Compound & Method & Remark & Work of separation (WoS) [J m-2] \\
\hline
rhombohedral Ge$_{4}$As$_{2}$Te$_{7}$(0001) deposited on rhombohedral Bi$_{2}$Se$_{3}$(0001), coincidence cell 2 & ML-r²SCAN+rVV10 & this method failed a lab check & 0.30 \\
orthorhombic Ag$_{3}$PS$_{4}$(010) deposited on monoclinic BiVO$_{4}$(010) & ML-r²SCAN+rVV10 & this method failed a lab check & 0.49 \\
cubic NdTe(100) deposited on hexagonal AlN(11$\bar{2}$0) & ML-r²SCAN+rVV10 & this method failed a lab check & 0.93 \\
cubic Al(110) deposited on tetragonal CaO$_{2}$(001) & ML-r²SCAN+rVV10 & this method failed a lab check & 6.82 \\
cubic LaS(100) deposited on cubic Cu$_{3}$Au(111) & ML-r²SCAN+rVV10 & this method failed a lab check & 1.77 \\
cubic LuS(100) deposited on cubic Cu(100), coincidence cell 3 & ML-r²SCAN+rVV10 & this method failed a lab check & 1.91 \\
cubic BaO(100) deposited on tetragonal V$_{3}$B$_{2}$(201) & ML-r²SCAN+rVV10 & this method failed a lab check & 1.56 \\
trigonal ZrS$_{2}$(0001) deposited on orthorhombic ZrSi(001), coincidence cell 2 & ML-r²SCAN+rVV10 & this method failed a lab check & 1.02 \\
C2/m Ni3Sn4(100) on Fm-3m YN(100) & ML-r²SCAN+rVV10 & this method failed a lab check & 1.93 \\
cubic TaN(100) deposited on cubic Rh(100) & ML-r²SCAN+rVV10 & this method failed a lab check & 4.22 \\
P63/mmc Ti2InN(0001) on P63/mmc Ti3AlC2(0001) & ML-r²SCAN+rVV10 & this method failed a lab check & 4.77 \\
cubic GeTe(110) deposited on hexagonal MnAs(10$\bar{1}$1) & ML-r²SCAN+rVV10 & this method failed a lab check & 1.29 \\
cubic LuS(100) deposited on cubic LiZn(111) & ML-r²SCAN+rVV10 & this method failed a lab check & 0.98 \\
hexagonal VP(10$\bar{1}$0) deposited on tetragonal AlInAs$_{2}$(100) [zincblende (110)] & ML-r²SCAN+rVV10 & this method failed a lab check & 1.16 \\
Fm-3m Pd(100) on Pm-3m HoMg(100) & ML-r²SCAN+rVV10 & this method failed a lab check & 4.72 \\
hexagonal Ti$_{2}$AlC(0001) deposited on cubic Si(100) & ML-r²SCAN+rVV10 & this method failed a lab check & 3.84 \\
hexagonal CdSe(0001)A deposited on cubic CdTe(110) & ML-r²SCAN+rVV10 & this method failed a lab check & 0.51 \\
rhombohedral SrSn$_{2}$As$_{2}$(0001) deposited on rhombohedral SrCN$_{2}$(01$\bar{1}$2), coincidence cell 2 & ML-r²SCAN+rVV10 & this method failed a lab check & 0.33 \\
cubic ScAs(100) deposited on orthorhombic Bi$_{2}$Al$_{4}$O$_{9}$(100), coincidence cell 3 & ML-r²SCAN+rVV10 & this method failed a lab check & 0.23 \\
I4/mmm CsAuCl3(100) on P21/c Sr2B2O5(001) & ML-r²SCAN+rVV10 & this method failed a lab check & 0.38 \\
trigonal Sc$_{2}$C(01$\bar{1}$1) deposited on tetragonal MoO$_{2}$(100) & ML-r²SCAN+rVV10 & this method failed a lab check & 3.48 \\
cubic Ag(111) deposited on orthorhombic La$_{2}$TiO$_{5}$(001) & ML-r²SCAN+rVV10 & this method failed a lab check & 0.78 \\
orthorhombic GeF$_{2}$(100) deposited on cubic Ac(110) & ML-r²SCAN+rVV10 & this method failed a lab check & 2.63 \\
hexagonal YSi$_{2}$(10$\bar{1}$1) deposited on triclinic HfZrO$_{4}$(110) [baddeleyite (110)] & ML-r²SCAN+rVV10 & this method failed a lab check & 1.21 \\
orthorhombic CuTe(001) deposited on orthorhombic NiSi(011) & ML-r²SCAN+rVV10 & this method failed a lab check & 0.80 \\
cubic BaS(100) deposited on monoclinic InGa$_{3}$N$_{4}$(010) [wurtzite (11-20)] & ML-r²SCAN+rVV10 & this method failed a lab check & 0.83 \\
tetragonal Ba$_{2}$ZrS$_{4}$(001) deposited on cubic MgPd(110) & ML-r²SCAN+rVV10 & this method failed a lab check & 0.98 \\
F-43m CuBr(110) on P43212 ZnP2(001) & ML-r²SCAN+rVV10 & this method failed a lab check & 0.58 \\
Pbcn Mo2C(010) on P42/mnm RuO2(110) & ML-r²SCAN+rVV10 & this method failed a lab check & 3.85 \\
monoclinic As$_{2}$Te$_{3}$(100) deposited on orthorhombic MgNb$_{2}$O$_{6}$(110) & ML-r²SCAN+rVV10 & this method failed a lab check & 0.32 \\
I4/mcm Mo5Si3(110) on Pnma BaCO3(100) & ML-r²SCAN+rVV10 & this method failed a lab check & 0.96 \\
cubic ScSb(100) deposited on tetragonal CaMoO$_{4}$(001) & ML-r²SCAN+rVV10 & this method failed a lab check & 0.77 \\